In3Ni5 (No. 65) was studied in ML-r2SCAN meta-GGA, where its elastic shear modulus equals 54 GPa.
Within ML-r2SCAN meta-GGA, Co2TiMg (No. 123) is found to have an intrinsic resistivity at 300 K of 11 μΩ·cm.
Within ML-r²SCAN+rVV10, Te0.55Ge0.23In0.15As0.07 glass (remark: a learned potential made the glass) is found to have an E_form of -0.1 eV/atom.
C8H12CoN4O6V2 (No. 14) was studied in ML-r²SCAN+rVV10, where its predicted band gap equals 1.4 eV.
Within ML-r²SCAN+rVV10 with HSE06 band edges, Pd(111) on TiO2(101) (anatase structure) is found to have an n-type SBH of 0.5 eV.
Within ML-HSE06 with spin-orbit coupling where it matters, over all directions, Ag2ZnZrS4 (I-42m) is found to have an electron band mass of 0.7 m_e.
the (100) OsPa2 surface (No. 140) was studied in ML-r2SCAN meta-GGA, where its surface energy equals 1.8 J m⁻².
Within ML-r²SCANh, ZnHgSi2As3P (No. 1) is found to have a total (electronic + ionic) dielectric constant of 14.
ScAs3O9 (No. 46) was studied in ML-r2SCAN meta-GGA, where its bulk modulus K equals 69 GPa.
Within ML-r²SCAN+rVV10, the (110) HgCdSi2P4 surface (No. 82) is found to have a surface energy of 0.9 J m⁻².
orthorhombic GeSe(100) grown on monoclinic MoO2(010) was studied in ML-r²SCAN+rVV10 (remark: this method failed a lab check), where its work of separation equals 0.4 J m⁻².
Na on Ca's site in CaZn3O4 (Cm) was studied in ML-DD-RSH-CAM (remark: further charges may be stable), where its transition level ε(-1/0) measured from the VBM equals 2.2 eV.
O migration by the vacancy mechanism in ErY3O6 (Ia-3) (charge: -2, path: the easiest) was studied in ML-HSE06 on a learned potential's paths, where its E_mig equals 0.9 eV.
Li4La3Si4 (No. 71) was studied in ML-DFT (PBEsol), where its bulk modulus K equals 59 GPa.
Within ML-r²SCAN+rVV10, cubic SrTiO3(110) grown on cubic TiN(100) (remark: this method failed a lab check) is found to have a work of separation of 1.4 J m⁻².
Within ML-HSE06 + SOC, an AlSb0.6875As0.3125/GaAs heterostructure (substrate: GaAs(001)) (remark: this method failed a lab check) is found to have a ΔEv (AlAs0.3125Sb0.6875 relative to GaAs) of 0.5 eV.
Bi0.69Zr0.24Al0.07O1.62 glass was studied in ML-r²SCAN+rVV10 (remark: a learned potential made the glass), where its E_form equals -2.1 eV/atom.
Within ML-r²SCAN+rVV10 with HSE06 band edges, the orthorhombic AuSn4(110)/tetragonal PrOCl(001) contact (remark: this method failed a lab check; 4f levels left out) is found to have an n-type SBH of 2.1 eV.
Within an ML model of the study of adsorption in HSE06 (starting from r²SCAN+rVV10's structures), the (211) ThPd6LaS8 surface (No. 200) is found to have an adsorption energy E_ads of CO calculated with the HSE06 hybrid functional of -1.1 eV.
Within ML-r2SCAN meta-GGA, Ni3Ti3As4 (No. 220) is found to have a bulk modulus K of 152 GPa.
Within ML-r²SCAN+rVV10, amorphous Ga19Ba81 (remark: a learned potential made the glass) is found to have a Young modulus of 17 GPa.
Sc2CaNaSi4C (No. 166) was studied in ML-r2SCAN meta-GGA, where its predicted band gap equals 0.0 eV.
Within ML-r2SCAN meta-GGA, Sn2Rh2Sr (No. 129) is found to have an elastic shear modulus of 29 GPa.
Within ML-HSE06 hybrid DFT, V2CaO2F8 (No. 2) is found to have an E_form of -3.1 eV/atom.